Approximate values from a learned model (not calculations):

Crystal & Space group & Theory & Remark & Highest phonon wavenumber at q = 0 (without LO–TO splitting) [cm-1] \\
\hline
Si8C & R3m & ML-r2SCAN meta-GGA & without LO-TO splitting & 652 \\
Sr2K3TaO6 & I-4 & ML-r2SCAN meta-GGA & without LO-TO splitting & 686 \\
InBi4Fe5O15 & P1 & ML-r²SCAN+U & without LO-TO splitting & 689 \\
Sr2YCu5Se6 & P-1 & ML-r2SCAN meta-GGA & without LO-TO splitting & 230 \\
ScRu2Si2 & I4/mmm & ML-r2SCAN meta-GGA & without LO-TO splitting & 448 \\
DyCuSr2O8 & P4/nmm & ML-r2SCAN meta-GGA & without LO-TO splitting & 947 \\
Mn2PtS3O3 & I-4 & ML-r²SCAN+U+rVV10 & without LO-TO splitting & 650 \\
ordered SrHf0.5Zr0.5N2 & P-1 & ML-r2SCAN meta-GGA & without LO-TO splitting & 682 \\